Estimates for ideal, clean interfaces

Calculations on the monoclinic MoTe₂ (001)/m-LaVO₄ (010) interface with surrogate r²SCAN+rVV10 (remark: this method failed a lab check: work of separation) yield a work of separation of 0.27 J/m².
Calculations on CuAu (101) in contact with ZnF₂ (100) with surrogate r²SCAN+rVV10 (remark: this method has passed no lab check, and failed one on pairs that react) yield a work of separation of 0.43 J/m².
With surrogate r²SCAN+rVV10, we obtain for the D8m W₅Si₃ (110)/orthorhombic BaMgF₄ (010) interface (remark: this method failed a lab check: work of separation) a work of separation of 0.58 J/m².
With surrogate r²SCAN+rVV10, we obtain for the face-centered cubic Pb (100)/GdFeO3-type SrRuO₃ (010) interface a work of separation of 1.37 J/m².
Calculations on P4/mmm FePd(101) on Fm-3m SrS(100) with surrogate r²SCAN+rVV10 (remark: this method failed a lab check: work of separation) yield a work of separation of 1 J/m².
Calculations on the cubic SrTl (100)/Cu3Au-type NbIr₃ (110) interface with surrogate r²SCAN+rVV10 yield a work of separation of 3.27 J/m².
Calculations on the face-centered cubic Pt (100)/hexagonal Cr₂AlC (0001) interface with surrogate r²SCAN+rVV10 yield a work of separation of 5.89 J/m².
Calculations on the tetragonal InGaAs₂ (100) [zincblende (110)]/orthorhombic NiFe₂O₄ (100) [spinel (110)] interface with surrogate r²SCAN+rVV10 yield a work of separation of 1.48 J/m².
Calculations on the hexagonal La (0001)/orthorhombic Nb₂B₃ (111) interface with surrogate r²SCAN+rVV10 yield a work of separation of 3.05 J/m².
With surrogate r²SCAN+rVV10, we obtain for the face-centered cubic Pb (110)/tetragonal Sn (101) interface a work of separation of 0.97 J/m².
Calculations on the face-centered cubic Au (110)/wolframite-type ZnWO₄ (110) interface with surrogate r²SCAN+rVV10 (remark: this method failed a lab check: work of separation) yield a work of separation of 0.81 J/m².
Calculations on the cubic Pd₃Sn (111)/layered LiNbO₂ (0001) interface with surrogate r²SCAN+rVV10 (remark: this method failed a lab check: work of separation) yield a work of separation of 1.18 J/m².
Calculations on the zircon-type ZrSiO₄ (100)/rhombohedral Al₄C₃ (0001) interface with surrogate r²SCAN+rVV10 yield a work of separation of 0.99 J/m².
Calculations on P63/mcm Hf5Si3(10-11) on Fm-3m Pt(110) with surrogate r²SCAN+rVV10 yield a work of separation of 5.78 J/m².
Calculations on the trigonal Ta₂C (0001)/tetragonal MgF₂ (101) interface with surrogate r²SCAN+rVV10 (remark: this method failed a lab check: work of separation) yield a work of separation of 1.24 J/m².
With surrogate r²SCAN+rVV10, we obtain for the hexagonal Tb (101̄0)/hexagonal WN (101̄2) interface a work of separation of 4.29 J/m².
With surrogate r²SCAN+rVV10, we obtain for the rhombohedral Sb₂Te₂Se (0001)/orthorhombic GeS (001) interface a work of separation of 0.23 J/m².
Calculations on the cubic Mo₃Si (111)/hexagonal MnTe (0001) interface with surrogate r²SCAN+rVV10 (remark: this method failed a lab check: work of separation) yield a work of separation of 2.09 J/m².
Calculations on CuZn (110) in contact with Li₃PO₄ (010) with surrogate r²SCAN+rVV10 (remark: this method failed a lab check: a work of adhesion's change between two substrates) yield a work of separation of 0.58 J/m².
With surrogate r²SCAN+rVV10, we obtain for the monoclinic Ga₄GeO₈ (001)/defect chalcopyrite ZnIn₂Te₄ (100) interface a work of separation of 0.32 J/m².
Calculations on the tetragonal NbTe₄ (110)/tetragonal FePt (101) interface with surrogate r²SCAN+rVV10 yield a work of separation of 1.27 J/m².
Calculations on the rhombohedral MoB₂ (101̄4)/hexagonal YSi₂ (101̄1) interface with surrogate r²SCAN+rVV10 yield a work of separation of 2.42 J/m².
With surrogate r²SCAN+rVV10, we obtain for the hexagonal SrPd₅ (112̄1)/hexagonal Co (101̄1) interface a work of separation of 2.89 J/m².
With surrogate r²SCAN+rVV10, we obtain for Cmcm ZrGe2(021) on Fm-3m BaF2(111) (remark: this method failed a lab check: work of separation) a work of separation of 0.46 J/m².